Estimated by a model fitted to DFT

| Formula | Case | Functional | Binding energy evaluated at mid-gap [eV] |
|---|---|---|---|
| rutile SnO2 | nearest-neighbor pair of substitutional Ga on the Sn sublattice and C replacing an O atom | surrogate HSE06 | 3.2 |